Machine-learning estimates, not calculations

m-HfO2, 1NN complex of As at a site normally held by Hf with the O monovacancy by surrogate HSE06 => pair binding energy (As_Hf(+1) + v_O(+2) → As_Hf–v_O(+3)) 0.3 eV